In0.5Ga0.5P/In0.0625Al0.4375Ga0.5As on AlP0.875Sb0.125(110) by ML-HSE06 + spin-orbit coupling (remark: this method failed a lab check) → CBO (second layer relative to the first layer) 0.01 eV
InGaAs (In fraction 0.375)/Al0.875Ga0.125As0.9375P0.0625 heterojunction, strained to GaAs (001) by ML-HSE06 + spin-orbit coupling (remark: this method failed a lab check) → CBO (second layer relative to the first layer) 0.48 eV
NiSe/CdMgSe (Cd fraction 0.625) heterojunction, strained to In0.375Al0.625As (001) by ML-HSE06 + spin-orbit coupling (remark: this method failed a lab check) → CBO (second layer relative to the first layer) 0.10 eV
GaSb/GaAs heterojunction, strained to InP (001) by ML-HSE06 + spin-orbit coupling (remark: this method failed a lab check) → CBO (second layer relative to the first layer) -0.64 eV
AlGaSb (Al fraction 0.1875)/AlAsSb (Sb fraction 0.5) heterojunction, strained to AlAs0.9375Sb0.0625 (001) by ML-HSE06 + spin-orbit coupling (remark: this method failed a lab check) → CBO (second layer relative to the first layer) -0.12 eV
AlN/Cd0.25Zn0.75O on In0.125Al0.875N(0001) by ML-HSE06 + spin-orbit coupling (remark: this method failed a lab check) → CBO (second layer relative to the first layer) -1.58 eV
In0.75Ga0.25As/In0.6875Ga0.3125As0.5Sb0.5 on InP(110) by ML-HSE06 + spin-orbit coupling (remark: this method failed a lab check) → CBO (second layer relative to the first layer) 0.34 eV
SiGe (Ge fraction 0.25)/ZnSSe (Se fraction 0.75) heterojunction, strained to Si0.25Ge0.75 (001) by ML-HSE06 + spin-orbit coupling (remark: this method failed a lab check) → CBO (second layer relative to the first layer) 0.43 eV
ZnSTe (Te fraction 0.3125)/SiGe (Ge fraction 0.65625) heterojunction, strained to Zn0.8125Cd0.1875S (110) by ML-HSE06 + spin-orbit coupling (remark: this method failed a lab check) → CBO (second layer relative to the first layer) -0.32 eV
GaAsSb (Sb fraction 0.4375)/InAlAs (In fraction 0.25) heterojunction, strained to GaAs (110) by ML-HSE06 + spin-orbit coupling (remark: this method failed a lab check) → CBO (second layer relative to the first layer) -0.01 eV
SiGe (Ge fraction 0.5625)/ZnSSe (Se fraction 0.75) heterojunction, strained to Si0.5Ge0.5 (001) by ML-HSE06 + spin-orbit coupling (remark: this method failed a lab check) → CBO (second layer relative to the first layer) 0.10 eV
CdSe0.3125Te0.6875/InAs0.6875P0.3125 on InAs(001) by ML-HSE06 + spin-orbit coupling (remark: this method failed a lab check) → CBO (second layer relative to the first layer) -0.53 eV
In0.75Ga0.25As0.5P0.5/In0.8125Al0.1875P on InP(110) by ML-HSE06 + spin-orbit coupling (remark: this method failed a lab check) → CBO (second layer relative to the first layer) 0.35 eV
ZnCdSe (Zn fraction 0.375)/CdMgSe (Cd fraction 0.75) heterojunction, strained to InP (001) by ML-HSE06 + spin-orbit coupling (remark: this method failed a lab check) → CBO (second layer relative to the first layer) 0.05 eV
In0.4375Al0.0625Ga0.5P/AlPSb (Sb fraction 0.375) heterojunction, strained to In0.375Al0.625As (001) by ML-HSE06 + spin-orbit coupling (remark: this method failed a lab check) → CBO (second layer relative to the first layer) -0.08 eV
Zn0.375Cd0.625Se/In0.25Al0.75As0.6875Sb0.3125 on AlAs0.9375Sb0.0625(001) by ML-HSE06 + spin-orbit coupling (remark: this method failed a lab check) → CBO (second layer relative to the first layer) 0.76 eV
InAlAs (In fraction 0.125)/InGaAs (In fraction 0.125) heterojunction, strained to In0.625Ga0.375P (001) by ML-HSE06 + spin-orbit coupling (remark: this method failed a lab check) → CBO (second layer relative to the first layer) -0.42 eV
In0.6875Al0.3125As0.25Sb0.75/In0.25Al0.75As0.1875Sb0.8125 heterojunction, strained to GaSb (001) by ML-HSE06 + spin-orbit coupling (remark: this method failed a lab check) → CBO (second layer relative to the first layer) 0.57 eV
In0.5625Al0.4375As/In0.0625Al0.9375As0.75P0.25 on In0.9375Ga0.0625P(001) by ML-HSE06 + spin-orbit coupling (remark: this method failed a lab check) → CBO (second layer relative to the first layer) 0.10 eV
InAs/HgMgSe (Hg fraction 0.25) heterojunction, strained to InAs (001) by ML-HSE06 + spin-orbit coupling (remark: this method failed a lab check) → CBO (second layer relative to the first layer) 0.68 eV
InAlP (In fraction 0.875)/InAlAs (In fraction 0.4375) heterojunction, strained to InP (001) by ML-HSE06 + spin-orbit coupling (remark: this method failed a lab check) → CBO (second layer relative to the first layer) 0.15 eV
InGaSb (In fraction 0.125)/ZnMgSe (Zn fraction 0.125) heterojunction, strained to GaSb (001) by ML-HSE06 + spin-orbit coupling (remark: this method failed a lab check) → CBO (second layer relative to the first layer) 0.33 eV
AlGaP (Al fraction 0.75)/AlGaP (Al fraction 0.25) heterojunction, strained to AlP (001) by ML-HSE06 + spin-orbit coupling (remark: this method failed a lab check) → CBO (second layer relative to the first layer) 0.29 eV
Zn0.5625Cd0.4375S0.5625Te0.4375/InAlP (In fraction 0.0625) heterojunction, strained to InP (110) by ML-HSE06 + spin-orbit coupling (remark: this method failed a lab check) → CBO (second layer relative to the first layer) 0.01 eV
Al0.6875Ga0.3125As0.6875P0.3125/InAs0.375P0.625 on InP(001) by ML-HSE06 + spin-orbit coupling (remark: this method failed a lab check) → CBO (second layer relative to the first layer) -0.44 eV
In0.3125Al0.6875As0.6875Sb0.3125/Zn0.0625Cd0.25Mg0.6875Se heterojunction, strained to InP (110) by ML-HSE06 + spin-orbit coupling (remark: this method failed a lab check) → CBO (second layer relative to the first layer) -0.33 eV
InAlP (In fraction 0.75)/Al0.5Ga0.5As0.8125P0.1875 heterojunction, strained to GaAs (001) by ML-HSE06 + spin-orbit coupling (remark: this method failed a lab check) → CBO (second layer relative to the first layer) 0.09 eV
InGaAs (In fraction 0.125)/GaAsSb (Sb fraction 0.4375) heterojunction, strained to InP (001) by ML-HSE06 + spin-orbit coupling (remark: this method failed a lab check) → CBO (second layer relative to the first layer) 0.30 eV
In0.5Ga0.5As/In0.8125Ga0.1875As0.25P0.75 on In0.375Ga0.625P(001) by ML-HSE06 + spin-orbit coupling (remark: this method failed a lab check) → CBO (second layer relative to the first layer) 0.15 eV
CdSSe (Se fraction 0.875)/GaSb heterojunction, strained to InAs (110) by ML-HSE06 + spin-orbit coupling (remark: this method failed a lab check) → CBO (second layer relative to the first layer) 0.73 eV
Si0.125Ge0.875/Si0.96875Ge0.03125 on Si0.75Ge0.25(110) by ML-HSE06 + spin-orbit coupling (remark: this method failed a lab check) → CBO (second layer relative to the first layer) -0.29 eV
ZnCdSe (Zn fraction 0.375)/InAlAs (In fraction 0.375) heterojunction, strained to In0.75Al0.25As (001) by ML-HSE06 + spin-orbit coupling (remark: this method failed a lab check) → CBO (second layer relative to the first layer) 0.51 eV